Estimates for ideal, clean interfaces

cubic TbAs(100)/cubic Fe₃Si(110)
functional: ML-r2SCAN+rVV10
interface separation energy: 2.17 J m⁻²

cubic AuZn(111)/tetragonal TiAl₃(001)
functional: ML-r2SCAN+rVV10
interface separation energy: 2.94 J m⁻²

cubic Pb(111)/rhombohedral RbTbSe₂(101̄4)
functional: ML-r2SCAN+rVV10
remark: this method failed a lab check: work of separation
interface separation energy: 0.41 J m⁻²

rhombohedral Ti₅Al₂C₃(0001)/rhombohedral BaNiF₆(112̄0)
functional: ML-r2SCAN+rVV10
remark: this method failed a lab check: work of separation
interface separation energy: 5.94 J m⁻²

hexagonal Hf(0001)/cubic Li₃NbO₄(110)
functional: ML-r2SCAN+rVV10
remark: this method failed a lab check: work of separation
interface separation energy: 1.56 J m⁻²

R3m GeTe(11-20) on R-3m KDyS2(10-14)
functional: ML-r2SCAN+rVV10
interface separation energy: 0.42 J m⁻²

Pm-3m HoRh(110) on Pm-3m PrCd(111)
functional: ML-r2SCAN+rVV10
interface separation energy: 2.29 J m⁻²

cubic LaPt₂(100)/orthorhombic NbB(111)
functional: ML-r2SCAN+rVV10
interface separation energy: 3.37 J m⁻²